ML estimates for real and hypothetical materials:

compound  symmetry  case  theory  remark  result
amorphous silicon-tellurium-selenium (39 at.% Si, 43 at.% Te and 18 at.% Se)  -  -  ML-r2SCAN+rVV10  a learned potential made the glass  dens. 3.95 g/cm³
CdGa2SnN4  I-42m  -  ML-r2SCAN meta-GGA  -  shear modulus 75 GPa
Cu3PO4  Cmcm  interstitial O  ML-r2SCAN with HSE06 band edges  further charges may be stable  (0/-1) defect level above the top of the valence band 0.92 eV
AlN  F-43m  O_N defect  ML-HSE06 hybrid DFT  further charges may be stable  (+1/0) defect level above the top of the valence band 4.48 eV
Y3S4Cl  C2/c  (11-1) facet  ML-r2SCAN meta-GGA  -  IP 6.32 eV
monolayer MoSSe (S side down) on RhTe2  -  -  ML-r2SCAN+rVV10 with HSE06 band edges  this method failed a lab check  Schottky barrier Φn 0.59 eV
Ni (111) bonded to CeO2 (111) (fluorite structure)  -  -  ML-r2SCAN+rVV10 with HSE06 band edges  -  Schottky barrier Φn 0.81 eV
Sr9Bi2Se6  Cmc2_1  -  ML-HSE06 hybrid DFT  -  predicted VBM–CBM gap 1.25 eV
P4_12_12 SiO2 (001)/F-43m SiGe (110)  -  -  ML-r2SCAN+rVV10  this method failed a lab check  work of interfacial separation 1.89 J/m2
Li4Zn7Sn6As10  R3c  -  ML-HSE06 hybrid DFT  -  predicted VBM–CBM gap 0.65 eV
Cmc21 ZrGeTe4(010) on F-43m AlAs(110)  -  -  ML-r2SCAN+rVV10 with HSE06 band edges  -  valence band offset Ev(ZrGeTe4) − Ev(AlAs) 0.65 eV
BSb  P63mc  -  ML-r2SCAN+rVV10  -  compression modulus 108 GPa
KCu2SiGeAsS4  R3m  -  ML-HSEsol  -  predicted VBM–CBM gap 1.78 eV
Ba2ZnGe  P2_1/m  (100) facet  ML-DFT (PBEsol)  -  E_surf 0.43 J/m2
La2Pt3  Cmce  (010) facet  ML-RPBE  -  RPBE Ead(CO) -1.25 eV
MgxZn1−xO (x = 0.125)/AlxGa1−xN (x = 0.25), coherently strained to (10−10)-oriented GaN  -  -  ML-HSE06+SOC  this method failed a lab check  valence band offset Ev(Mg0.125Zn0.875O) − Ev(Al0.25Ga0.75N) 0.12 eV